Machine-learning estimates for known or invented materials (not first-principles results).

- La2Cu2O2SeS [P4mm]: ML-r2SCAN+D4 static permittivity 19.8
- Y4B6O15 [R3]: ML-r2SCAN static permittivity 9.7
- SrThP2 [R-3m]: ML-r2SCAN static permittivity 29.3
- MgWO4 [C2/m]: ML-r2SCAN static permittivity 7.0
- NaGd5VO11 [Amm2]: ML-r2SCAN+U, with HSE06's ε∞ static permittivity 16.3
- K2Cd3Br8 [C2/m]: ML-r2SCAN and r2SCAN+rVV10 static permittivity 6.34
- Am9Co3Mo2O30 [P1]: ML-r2SCAN+rVV10 and HSE06 static permittivity 17.3
- La2Hf2O7 [Fd-3m]: ML-r2SCAN0 static permittivity 23.9
- ScZnIn3TeSe6 [P2/m]: ML-r2SCAN and r2SCAN+rVV10 static permittivity 16.8
- Li4In2Ga5CuO14 [P-3m1]: ML-r2SCANh static permittivity 13.4
- H26C22NO6 [C2/c]: ML-r2SCAN static permittivity 3.82
- Mg4ZnCdSe6 [Cc]: ML-r2SCAN static permittivity 7.6